{"formula": "monoclinic HgBeTe2", "sg": "Cm", "xc": "ML-r²SCAN+rVV10 and r²SCAN", "largest shear d [pC/N]": 5.8}
{"formula": "monoclinic Al(PF3)2(PF6)2", "sg": "P21/c", "xc": "ML-r²SCAN+U+rVV10", "vibrational free energy (50 K) [meV/atom]": 71.9}